Machine-learning estimates (not simulated directly)

fcc Ni(111) covered by tetragonal Zr2Si(101) | ML-r²SCAN+rVV10 (remark: this method failed a lab check) | work of interfacial separation: 3.83 J m⁻²
YSc6HfO12 (space group R-3) | ML-r2SCAN meta-GGA | bulk elastic modulus: 176 GPa
cubic ordered Y2Ga0.5Al0.5 (space group F-43m, No. 216), V_Y^{0} defect, Y-rich | ML-r2SCAN meta-GGA | defect formation enthalpy ΔHf: 1.47 eV
amorphous Ti32Ge24Bi23Cr21 oxide | ML-r²SCAN+rVV10 (remark: a learned potential made the glass) | Young's modulus (Y): 70 GPa
film of Mo3Os on AlN(0001) | ML-r2SCAN meta-GGA | areal energy density of the interface: 2.81 J m⁻²
cubic RuSi (ruthenium monosilicide) (space group P213, No. 198), Al_Si defect | ML-r²SCAN with HSE06 band edges (remark: further charges may be stable) | (0/-1) charge transition level above the VBM: 0.00 eV
(010) orthorhombic Ni-Ru-Ir compound NiRuIr4 surface (space group Pmmm, No. 47) | ML-r2SCAN meta-GGA | E_surf: 2.72 J m⁻²
(100) cubic ordered Hg0.75Zn0.25Te surface (space group P-43m, No. 215) | ML-r²SCAN+rVV10 | E_surf: 0.27 J m⁻²
Sr(001) bonded to SrF2(111) | ML-r²SCAN+rVV10 (remark: this method failed a lab check) | work of separation (WoS): 0.41 J m⁻²
monoclinic Na2U2O7 (sodium diuranate) (space group P21/c, No. 14) | ML-r2SCAN meta-GGA | predicted energy gap: 1.95 eV
orthorhombic Sr-Sc-Ni compound Sr3ScNi4 (space group Pmmm, No. 47) | ML-r2SCAN meta-GGA | bulk elastic modulus: 43.4 GPa
orthorhombic ordered NiHg0.5Cd0.5 (space group Fdd2, No. 43) | ML-r²SCAN, quasi-harmonic to first order | direction-averaged linear expansion coefficient αL(300 K) computed with the r2SCAN functional: 18.0 10⁻⁶/K
Td-WTe2/1L-ZrS2 junction | ML-r²SCAN+rVV10 | unrelaxed work of separation W_sep: 0.27 J m⁻²
(101) orthorhombic scandium nickel silicide ScNi2Si surface (space group Pnma, No. 62) | ML-RPBE | RPBE ΔE_ads(*H): -0.69 eV
rhombohedral FeAl (iron monoaluminide) (space group R-3m, No. 166), (10-10) surface | ML-r2SCAN meta-GGA | E_vac − EF: 4.40 eV
(130) orthorhombic Mn3Nb12Co3SiC6 surface (space group Cmcm, No. 63) | ML-BEEF-vdW, on RPBE's structures | CO adsorption energy (BEEF-vdW): -2.24 eV